crystal, symmetry, case, method, remark, result
CrCo₂Si₄, "Pnma, #62", -, ML-DFT-r2SCAN, -, luminous transmittance of a 10 nm thick film 24.8 %
K2Al2O(PO4)2, P-1, at 300 K, ML-DFT-r2SCAN, -, lattice thermal conductivity 1.28 W m-1 K-1
BaPSbO6, Pnnm, -, ML-DFT-HSE06, -, reflectance in the transparent region below the gap 0.071
Na₂AuSb, "Cmcm, #63", point defect Se_Sb, ML-DFT-HSE06, further charges may be stable, trap depth E_c − E_t (+1/0) 0.00 eV
CuPtP, "P2₁/m, #11", -, ML-DFT-r2SCAN, -, bulk resistivity times mean free path along the axis where the product is largest 19.2 ×10⁻¹⁶ Ω m²
Ba2CuO2Te, P4/mmm, -, ML-DFT-r2SCAN, -, DOS at E_F 0.163 per eV per atom
ScTa₂Ru₅B₂, "Cmmm, #65", -, ML-DFT-r2SCAN, -, bare Drude plasma energy 2.89 eV
NaLa₂Zr₆TcO₁₁, "C2/m, #12", -, ML-DFT-r2SCAN, -, formation energy with SOC -2.97 eV per atom